Estimated by a model fitted to DFT

formula, case, theory, remark, charge-state transition level (2+/3+) referenced to the VBM [eV]
wurtzite gallium nitride, copper interstitial neighboring the lithium interstitial (Cu(i)–Li(i)), surrogate DFT-HSE06, shallow levels aren't counted, 0.06